Machine-learning estimates, not calculations

When Fe2B(211) on top of YPt2(100) is calculated with ML-predicted r2SCAN+rVV10, the interfacial work of separation is 3.2 J m-2.
We ran ML-predicted r2SCAN+rVV10 on a Zr(0001)/VN(001) stack (remark: this method has passed no lab check, and failed one on pairs that react) and found that its interfacial work of separation is 3.6 J m-2.
When YSe(100) on top of BeSe(100) is calculated with ML-predicted r2SCAN+rVV10 (remark: this method failed a lab check: work of separation), the interfacial work of separation is 0.7 J m-2.
We ran ML-predicted r2SCAN+rVV10 on PdHg(111) on top of ZrGe(001) and found that its interfacial work of separation is 2.5 J m-2.
We ran ML-predicted r2SCAN+rVV10 on TaIr3(100) on top of NaLuS2(10-14) (remark: this method failed a lab check: work of separation) and found that its interfacial work of separation is 2.1 J m-2.
When rhombohedral CuAlO2(01-12) on top of PbZrO3(011) is calculated with ML-predicted r2SCAN+rVV10, the interfacial work of separation is 0.9 J m-2.
We ran ML-predicted r2SCAN+rVV10 on PdCoO2(01-12) on top of LiCl(100) (remark: this method failed a lab check: work of separation) and found that its interfacial work of separation is 0.5 J m-2.
We ran ML-predicted r2SCAN+rVV10 on TiTe2(0001) on top of bcc W(100) and found that its interfacial work of separation is 2.2 J m-2.
We ran ML-predicted r2SCAN+rVV10 on Ga(100) on top of Bi2O2Se(101) (remark: this method failed a lab check: work of separation) and found that its interfacial work of separation is 0.7 J m-2.
We ran ML-predicted r2SCAN+rVV10 on an Al(001)/Mo2B(101) stack (remark: this method has passed no lab check, and failed one on pairs that react) and found that its interfacial work of separation is 4.1 J m-2.
We ran ML-predicted r2SCAN+rVV10 on Pnma MoGe2(001) on C2/m In2Ge2O7(010) (remark: this method failed a lab check: work of separation) and found that its interfacial work of separation is 2.2 J m-2.
When YPt2(110) on top of Cu3TaSe4(100) is calculated with ML-predicted r2SCAN+rVV10 (remark: this method failed a lab check: work of separation), the interfacial work of separation is 1.4 J m-2.
We ran ML-predicted r2SCAN+rVV10 on ScSi(111) on top of cubic LaAlO3(110) (remark: this method failed a lab check: work of separation) and found that its interfacial work of separation is 1.5 J m-2.
When P4/mmm MnAl(201) on Pnma La2TiO5(001) is calculated with ML-predicted r2SCAN+rVV10 (remark: this method failed a lab check: work of separation), the interfacial work of separation is 1.6 J m-2.
We ran ML-predicted r2SCAN+rVV10 on R-3 SbI3(01-12) on Fm-3m AgCl(100) and found that its interfacial work of separation is 0.4 J m-2.
When P63mc AlN(10-10) on P-3m1 Sm2O2Se(01-11) is calculated with ML-predicted r2SCAN+rVV10, the interfacial work of separation is 1.4 J m-2.